Rough figures, taken from calculations and perturbed at random

4H-SiC (P63mc), B_C-Cl_C complex by approximate HSE06 → E(-1/-2) − E_VBM 2.93 eV
alpha-quartz SiO2, As_Si-C_O complex by approximate HSE06 (remark: As_Si–C_O(-3) has rearranged away from the named sites; the host may rearrange around As_Si–C_O(-3); As_Si–C_O(-3) may not be converged; As_Si–C_O can rearrange into a lower defect) → transition level above valence band (-1/-3) 6.82 eV
monoclinic HfO2, Al occupying one Hf site next to a single Cu interstitial by approximate HSE06 → transition level above valence band (+2/+1) 0.69 eV
wurtzite GaN, P at a site normally held by N adjacent to the Ga monovacancy by approximate HSE06 (remark: P_N–v_Ga can rearrange into a lower defect) → position of the -2/-3 level above the VBM 3.3 eV
bixbyite Sc2O3, nearest-neighbour configuration of Mg substituting for Sc and a single Al atom replacing Sc by approximate HSE06 → transition level above valence band (0/-1) 0.65 eV